Machine-learning estimates, not calculations

At the ML-r2SCAN+rVV10 level, Cmcm ZrGe2(010) on P-4m2 InGaSb2(100) [zincblende (110)] (remark: this method failed a lab check: work of separation) shows a work of separation W_sep of 1.32 J/m².
At the ML-r2SCAN+rVV10 level, a Co2Al9(001)/Au(111) junction shows a work of separation W_sep of 2.79 J/m².